Machine-learning estimates, not calculations

Fm-3m TaN(100) on Pnma CaSnO3(001) | ML-predicted r2SCAN+rVV10 (remark: this method failed a lab check: work of separation) | work of interfacial separation: 3.1 J/m2